Learned estimates of DFT results

A substitutional tin impurity at the indium site (SnIn) in Ba$_{4}$In$_{2}$Te$_{2}$Se$_{5}$ [P4/mbm] was studied in ML-r2SCAN+rVV10 with HSE06 band edges (remark: further charges may be stable), where its (1+/0) CTL above the VBM equals 1.49 eV.

Within ML-r2SCAN+rVV10 with HSE06 band edges, an orthorhombic ZrGe$_{2}$(010) contact to orthorhombic CaSnO$_{3}$(100) (remark: this method failed a lab check) is found to have an electron barrier height of 0.10 eV.

Within ML-r2SCAN, Pu$_{2}$GeO$_{2}$ [I4/mmm] is found to have a rigidity modulus of 40.0 GPa.

Lu$_{2}$CdSe$_{4}$ [Pnma] was studied in ML-HSE06, where its estimated E$_{gap}$ equals 2.53 eV.

Within ML-r2SCAN, Sc4NbC2 [P-3m1] is found to have a rigidity modulus of 39.8 GPa.

Within ML-r2SCAN+rVV10, the (001) surface of Ag3InBr6 [P21] is found to have a surface energy σ of 0.20 J/m².

Within ML-r2SCAN, TiY on amorphous ZrO2 with 2 O/nm² between them (remark: a learned potential made the glass; this method failed a lab check) is found to have an effective metal work function of 3.50 eV.

The (001) surface of Nb3Mo3AlRh [Pmm2] was studied in ML-r2SCAN+rVV10, where its surface energy σ equals 2.86 J/m².

Within ML-HSE06, C$_{3}$SeCl$_{9}$F$_{9}$ [C2] is found to have an estimated E$_{gap}$ of 3.97 eV.

Sr$_{2}$V$_{5}$O$_{9}$ [P4/mmm] was studied in ML-r2SCAN, where its ΔH$_{f}$ equals -2.81 eV/atom.

BaCaF4 [I41/amd] was studied in ML-r2SCAN, quasi-harmonic to first order, where its α$_{V}$/3 at room temperature (r2SCAN) equals 19.7 ×10⁻⁶ K⁻¹.

Within ML-r2SCAN, a FeNiP$_{2}$(100) slab [P2$_{1}$] is found to have a workfunction of 5.07 eV.

Within ML-r2SCAN, Sc$_{3}$TaO$_{7}$ [Amm2] is found to have an optical dielectric constant of 4.62.

Within an ML model of the study of adsorption in HSE06 (starting from r2SCAN's structures), the (001) surface of CsPrCuO3 [C2/m] is found to have a ΔE$_{ads}$(CO) at the HSE06 level of -0.39 eV.

a BaAgSb(10$\bar{1}$2) slab [P6$_{3}$/mmc] (from the bulk band edges) was studied in ML-HSE06, where its VBM depth below vacuum equals 3.22 eV.

PbCuO$_{3}$ [P4mm] was studied in ML-r2SCAN, where its ε$_{elec}$ from r2SCAN equals 7.36.

Within ML-r2SCAN, La$_{6}$Fe$_{3}$Pd$_{3}$Pt$_{2}$Rh$_{6}$ [I4/mmm] is found to have an estimated E$_{gap}$ of 0.00 eV.

Within ML-RPBE, a Pd$_{3}$C(112) slab [I4/mmm] is found to have an energy of hydrogen adsorption with the revised Perdew–Burke–Ernzerhof (RPBE) functional of -0.44 eV.

Within ML-r2SCAN, a film of Ta$_{3}$V on amorphous ZrO$_{2}$, interfacial oxygen 2 nm⁻² (remark: a learned potential made the glass) is found to have an unrelaxed interfacial separation energy per unit area of 3.69 J/m².

Te9As2P6Se3 [P21/m] was studied in ML-r2SCAN (remark: without LO-TO splitting), where its highest phonon wavenumber at q = 0 (without LO–TO splitting) equals 452 cm^-1.

CaAg$_{2}$SnS$_{4}$ [I222] was studied in ML-HSE06+D3 (remark: without LO-TO splitting), where its highest phonon wavenumber at q = 0 (without LO–TO splitting) equals 362 cm^-1.

CaCoFe [Imma] was studied in ML-r2SCAN, where its ΔH$_{f}$ equals 0.18 eV/atom.

Se$_{41}$S$_{24}$Si$_{19}$As$_{16}$ glass was studied in ML-r2SCAN+D3 (remark: a learned potential made the glass), where its formation energy per atom (ΔE$_{f}$) equals -0.31 eV/atom.

Within ML-LDA, AlCr3N2 [P63/mmc] is found to have an estimated E$_{gap}$ of 0.00 eV.